Rough figures, taken from calculations and perturbed at random

Q: What does approximate r2SCAN give for the interstitial Fe atom [+3] in In2O3 (bixbyite, unpaired electrons: 5)?
A: The rate-limiting migration barrier (in all three dimensions) is 1.45 eV.

Task: estimate the approximate HSE06 result for the V_Al defect next to a single F atom replacing O in α-Al2O3 [R-3c] (remark: F_O–v_Al(+3) can rearrange into a lower defect; the host may rearrange around F_O–v_Al(+3); v_Al(+2) can rearrange into a lower defect; the host may rearrange around v_Al(+2); v_Al can rearrange into a lower defect).
Answer: binding energy (positive if they attract) (F_O(+1) + v_Al(+2) → F_O–v_Al(+3)) 0.81 eV

Q: What does approximate HSE06 give for a complex of the O_N substitutional defect and the H interstitial at nearest-neighbour separation in β-Si3N4 [P63/m] (remark: the host may rearrange around O_N–H_i(0))?
A: The 0/-2 thermodynamic level below the CBM is 0.72 eV.

Q: What does approximate r2SCAN give for the -2 state of vacancy-assisted Ge on Ga sites (with V_Ga) in GaAs [F-43m] (zinc-blende)?
A: The migration enthalpy (in all three dimensions) is 2.38 eV.